Source of all values: a machine-learned model estimating the named method's output, not calculations or measurements. Some random noise has been added.

The binding energy of the complex for neutral defects (positive means attraction) that ML-hybrid DFT (HSE06) assigns to Si at the As position complexed with In at the Al position (Si_As–In_Al) in AlAs (aluminum arsenide) is about 0.5 eV.
According to ML-hybrid DFT (HSE06), the binding energy (positive if they attract) (between neutral defects) for Ba on In's site next to interstitial Cu in zinc-blende InP (F-43m) equals 1.7 eV.
When gold in an interstitial position paired with arsenic replacing oxygen (Au(i)–As(O)) in HfSiO4 (hafnium orthosilicate) (I4_1/amd) is treated with ML-hybrid DFT (HSE06), the pairing energy (isolated defects minus complex) for neutral pair from neutral constituents is about 2.04 eV.
The binding energy (positive if they attract) (between neutral defects) obtained with ML-hybrid DFT (HSE06) for Sr on La's site next to interstitial N in hexagonal La2O3 (P-3m1) is 0.80 eV.
For reference, the ML-hybrid DFT (HSE06) binding energy (positive if they attract) (between neutral defects) for F on O's site next to interstitial Mo in alpha-SnO (P4/nmm) is -0.5 eV.
We report the ML-r2SCAN+rVV10 film-substrate work of separation (including relaxation, with the impurity remaining on the surface where it is more stable) for rhenium (0001) on tungsten trioxide (010) with B at 0.88 monolayer coverage between them (remark: this method failed a lab check: a work of adhesion's change between two substrates) as about 0.55 J m-2.
System: a single Al interstitial at the interface that SiGe (001) forms with Sr₅Ge₃ (remark: an idealized interface); functional: ML-DFT (r2SCAN); segregation energy: about -2.5 eV.
Q: What is the ML-DFT (r2SCAN) relaxed separation work (lower of the values for leaving the impurity on the film or on the substrate) for an interface holding B impurities at 1.2e15 cm⁻² between silver (111) and tin dioxide (100) (remark: not checked against measurements)? A: 1.0 J m-2.
System: the vacancy-dopant cluster Be3InV in diamond-cubic Ge (Fd-3m) (remark: all defects neutral); functional: ML-hybrid DFT (HSE06); cumulative binding energy: about 2.70 eV.
Result for a Li_Ge-Bᵢ pair in zinc blende SiGe (long-range-ordered alloy), ML-hybrid DFT (HSE06) level, binding energy for neutral defects (energy released on pairing): 4.9 eV.
If you need the E<sub>b</sub> (energy cost of separating the pair) for neutral defects for the aluminum–iron complex (Al<sub>Cu</sub>–Fe<sub>i</sub>) in Cu<sub>2</sub>O (Pn-3m, cubic), ML-hybrid DFT (HSE06) gives about 1.6 eV.
